Machine-learning estimates, not calculations

surrogate DFT-HSE06 run on monoclinic HfO2 (space group P21/c), Li on Hf's site next to Ta on Hf's site finished: binding energy of the complex (Fermi level at the host's own trapped hole's level, energy released on pairing) = -0.03 eV